# Output of a DFT surrogate for possibly hypothetical materials

Calculations on a neutral zinc-site vacancy in Zn4ScAlO7 [P63/mmc, no. 194] (under zinc-rich conditions) with ML-DFT-r2SCAN yield a defect formation energy of 6.1 eV.
With ML-DFT-r2SCAN, we obtain for the M'-europium orthotantalate(010) surface an ionization potential (IP) of 7.0 eV.